Surrogate-model predictions

With estimated r2SCAN+rVV10, we obtain for Pd(001) on top of rutile-type TiO₂(100) (remark: this method failed a lab check: a work of adhesion's change between two substrates) a reversible work per unit area to separate the interface into two free surfaces of 0.91 J m⁻².